Mo2Co2AlSb [I-42d] by ML-DFT-r2SCAN → hole polaron binding energy 9.0 meV
LiInS2O8 [P-1] by ML-DFT-r2SCAN → hole polaron binding energy 381 meV
FeB2Se2SI3 [R3] by ML-r2SCAN+rVV10 and r2SCAN → hole polaron binding energy 22.0 meV
AlLiMg2Se4 [I-42m] by ML-r2SCAN+rVV10 and r2SCAN → hole polaron binding energy 78 meV
CaO4Sb2 [C2/m] by ML-r2SCAN+rVV10 and r2SCAN → hole polaron binding energy 206 meV
AlIn3P4 [P-43m] by ML-DFT-r2SCAN → hole polaron binding energy 16.1 meV
AgBaS3Y [P21/m] by ML-DFT-r2SCAN → hole polaron binding energy 79 meV
SeSiTe [I212121] by ML-r2SCAN+rVV10 and r2SCAN → hole polaron binding energy 19.7 meV
MnSnO3 [R-3] by ML-r2SCAN+rVV10 and r2SCAN → hole polaron binding energy 280 meV
BiMg2O6V [R3] by ML-DFT-r2SCAN → hole polaron binding energy 261 meV
Ag2In2OS3 [C2] by ML-r2SCAN+rVV10 and r2SCAN → hole polaron binding energy 39 meV
C2N4Zr [Pna21] by ML-DFT-r2SCAN → hole polaron binding energy 214 meV
CuC6N2H4SCl [Ima2] by ML-r2SCAN+rVV10 and r2SCAN → hole polaron binding energy 56 meV
Au2Se2O7 [P-1] by ML-DFT-r2SCAN → hole polaron binding energy 133 meV
Al2Ba2CaO6 [I4/mmm] by ML-DFT-r2SCAN → hole polaron binding energy 267 meV
Ba2GaS5Y [P2/m] by ML-DFT-r2SCAN → hole polaron binding energy 87 meV
CaLa2MgO5 [P-1] by ML-DFT-r2SCAN → hole polaron binding energy 287 meV
C12H9ClN4OS [P-1] by ML-DFT-r2SCAN → hole polaron binding energy 140 meV
As2GaInS8 [P222] by ML-r2SCAN+rVV10 and r2SCAN → hole polaron binding energy 57 meV
GeHfSe3 [Pnma] by ML-r2SCAN+rVV10 and r2SCAN → hole polaron binding energy 26.5 meV
CaO5Si2 [P-1] by ML-DFT-r2SCAN → hole polaron binding energy 472 meV
NaSr4Sb2PO12 [P21/c] by ML-DFT-r2SCAN → hole polaron binding energy 359 meV
C6H10N4O6 [C2/c] by ML-r2SCAN+rVV10 and r2SCAN → hole polaron binding energy 265 meV
Al2As3GaGeSi [R3m] by ML-DFT-r2SCAN → hole polaron binding energy 5.3 meV